| Formula | Symmetry | Theory | Intraband plasma frequency [eV] |
|---|---|---|---|
| rhombohedral Mg2Hf2Pt3 | #166 | ML-r2SCAN | 3.06 |